Calculated results with some random noise added

At the approximate HSE06 level, Te occupying one As site with a single As vacancy as its nearest neighbour in CuAu-I ordered InGaAs2 in P-4m2 (an ordered alloy) shows a fixed-charge binding energy for Te_As(+1) + v_As(+1) → Te_As–v_As(+2) of -0.19 eV.
At the approximate HSE06 level, N on the O sublattice directly beside the C-on-O substitution in α-quartz SiO2 (remark: C_O–N_O(-1) has rearranged away from the named sites; C_O–N_O(-1) may not be converged) shows a binding energy (positive if they attract) (C_O(0) + N_O(-1) → C_O–N_O(-1)) of 1.14 eV.
At the approximate HSE06 level, a complex of an Al_Hf substitution and Al replacing a Hf atom in Hf0.5Zr0.5O2 in hafnia's polar orthorhombic form, with Hf and Zr in alternate (001) planes (remark: the host may rearrange around Al_Hf–Al_Hf(0)) shows a complex binding energy, Al_Hf(0) + Al_Hf(0) → Al_Hf–Al_Hf(0) of 1.65 eV.
At the approximate HSE06 level, Al on Si's site next to C on N's site in β-Si3N4 shows a binding energy of the complex formed via Al_Si(0) + C_N(+1) → Al_Si–C_N(+1) of 0.19 eV.
According to approximate HSE06, the first-neighbour pair formed by Ti on the Zr sublattice and a single Mg atom replacing Zr in baddeleyite (ZrO2) (remark: the host may rearrange around Mg_Zr–Ti_Zr(+2); the host may rearrange around Mg_Zr(+1)) has a pair binding energy at total charge +2 of -0.01 eV.
At the approximate HSE06 level, Ta on Hf's site next to Zr on Hf's site in HfO2 in Pca21 shows an energy gain upon Ta_Hf(0) + Zr_Hf(0) → Ta_Hf–Zr_Hf(0) of 0.03 eV.
At the approximate HSE06 level, a nearest-neighbor pair of a vacant Zr site and a V_O vacancy in zircon (ZrSiO4) (remark: the host may rearrange around v_O–v_Zr(+3); v_O–v_Zr(+3) may not be converged; the host may rearrange around v_Zr(+1); a lower state of v_Zr(+1) may be missing) shows a binding energy for v_O(+2) + v_Zr(+1) → v_O–v_Zr(+3) of 1.58 eV.
At the approximate HSE06 level, the P_Si-Zn_Si complex in silicon shows a stabilization energy of the pair in P_Si(+1) + Zn_Si(-2) → P_Si–Zn_Si(-1) of 0.8 eV.
According to approximate HSE06, a complex of substitutional C on the Si sublattice and N substituting for C in 4H-SiC has a binding energy when E_F lies at the conduction band's bottom of 1.35 eV.
At the approximate HSE06 level, Cd on the Ga sublattice in the first coordination shell of the Li-on-Ga substitution in hexagonal GaN shows a binding energy for E_F pinned at the conduction band's bottom of -1.16 eV.
At the approximate HSE06 level, a single In atom replacing Ga directly beside Hf substituting for Ga in β-Ga2O3 shows a binding energy when E_F lies at the conduction band's bottom of 0.07 eV.
According to approximate HSE06, a vacancy on the Ga site paired with an extra, interstitial H atom in zinc-blende GaAs in F-43m (remark: v_Ga–H_i can rearrange into a lower defect; v_Ga can rearrange into a lower defect) has a fixed-charge binding energy for v_Ga(-1) + H_i(+1) → v_Ga–H_i(0) of 1.53 eV.